All results below come from a machine-learned surrogate that estimates what the named method would give; none is a calculation or measurement. Some random noise has been added.

Within the estimated r2SCAN approximation, the work of adhesion (energy per area to part the interface into relaxed surfaces, leaving the impurity where the energy is lower) for Pt(001) on Pd-ended delafossite-type PdCoO2(0001) with 4.9 atoms of Cl per square nanometre between them (remark: not checked against measurements) takes the value 0.8 J/m2.
We consider Pb(111) bonded to B-ended aluminium diboride-type VB2(0001) with 5.8 O atoms per square nanometre in between (remark: this method has passed no lab check, and failed one on pairs that react), for which the estimated r2SCAN+rVV10 relaxed film-substrate work of separation is 1.5 J/m2.
Evaluating the interfacial work of separation for the interface between Mo(110) and tetragonal zirconia-type ZrO2(101) containing S at an areal density of 11.7 nm^-2 (remark: this method failed a lab check: a work of adhesion's change between two substrates) with estimated r2SCAN+rVV10 gives about 0.38 J/m2.
The entry for a layer of Al(001) on a substrate of rock salt-type LiF(001) with Al at a dose of 1.1e15 cm^-2 sandwiched between them (remark: not checked against measurements) records the estimated r2SCAN relaxed work of separation (impurity left on the energetically preferred surface) as about 0.18 J/m².
The estimated r2SCAN functional places the interfacial work of separation for a layer of W(110) on a substrate of CuAl2-type Ta2B(101) with a sheet density of 4.6e14 Mn atoms per cm² sandwiched between them (remark: not checked against measurements) at 4.8 J/m².
The short answer is that the estimated r2SCAN work of separation (relaxed, with the impurity staying on whichever surface gives the lower energy) for an overlayer of Fe(110) on Sn-ended Zr2SnC(0001) (211 MAX structure) with 8.0 atoms of S per square nanometre at the buried interface (remark: not checked against measurements) is about 0.1 J/m2.
The estimated r2SCAN number for the relaxed work of adhesion of a film of In(101) on polar orthorhombic hafnia-type HfO2(100) with Mn at an areal density of 4.0 nm^-2 at the interface (remark: not checked against measurements) is about 0.5 J/m².
Evaluating the work of separation after relaxation for the interface between W(110) and rock salt-type HfC(001) containing a sheet density of 1.4e15 F atoms per cm² (remark: this method has passed no lab check, and failed one on pairs that react) with estimated r2SCAN+rVV10 gives 1.2 J/m².
The estimated r2SCAN+rVV10 value of the relaxed separation work for a film of NiAl(110) on α-MoB-type WB(112) with 4.3 S atoms per square nanometre at the interface (remark: this method has passed no lab check, and failed one on pairs that react) is about 1.0 J/m².
With the estimated r2SCAN+rVV10 functional, the relaxed adhesion energy (work per area to split the interface, minimized over which surface keeps the impurity) for the interface between NiAl(110) and HfO2(111) (baddeleyite structure) containing Mn at a dose of 6.2e14 cm^-2 (remark: this method failed a lab check: a work of adhesion's change between two substrates) works out to about 1.6 J/m².
The work of separation (relaxed, with the impurity staying on whichever surface gives the lower energy) obtained with estimated r2SCAN for Na(110) on Ti-ended Mn5Si3-type Ti5Si3(10-11) with C at 8.2 atoms per nm² trapped beneath the film (remark: not checked against measurements) is 0.95 J/m2.
